Machine-learning estimates, not calculations

P6/mmm YCu5(10-10) covered by Cmmm BiTi8O7(010) by surrogate r2SCAN+rVV10 -> work of separation 1.91 J/m²